# ML estimates for known or invented materials (not simulated directly)

Formula	Symmetry	System	Functional	Remark	Result
InMoGa	Imma	-	ML-r²SCAN	-	ħω_p 3.5 eV
amorphous 52.3HfO$_{2}$-16.3Al$_{2}$O$_{3}$-31.4SiO$_{2}$ (mol%)	-	-	ML-r2SCAN with HSE06's shift	a learned potential made the glass; this method failed a lab check	estimated E$_{Tauc}$ 5.9 eV
Fd-3m LaNi2(100) on P4mm BaTiO3(110)	-	-	ML-r2SCAN+rVV10 with HSE06 band edges	this method failed a lab check	φ$_{Bn}$ 0.0 eV
BaCuAl$_{3}$	I4mm, tetragonal	-	ML-r²SCAN	-	estimated band gap 0.0 eV
HoInSn	Cmcm, orthorhombic	(001) facet	ML-r2SCAN+rVV10	-	work function Φ 4.0 eV
RbGd$_{2}$In$_{4}$C$_{13}$N$_{21}$	P$\bar{1}$, triclinic	neutral vacant N site, N-rich	ML-r²SCAN	-	formation energy 1.8 eV
Cr$_{2}$RhIr$_{5}$	Amm2, orthorhombic	(110) facet	ML-PBEsol	-	work function Φ 4.9 eV
a-Si$_{0.91}$Mg$_{0.09}$O$_{1.296}$N$_{0.409}$	-	-	ML-HSE06	a learned potential made the glass	estimated bandgap energy with band tails included 4.8 eV